{"compound": "hafnium", "space_group": "P63/mmc", "system": "dilute solid solution of phosphorus", "method": "ML-r²SCAN", "heat of solution from its element [eV]": -0.81}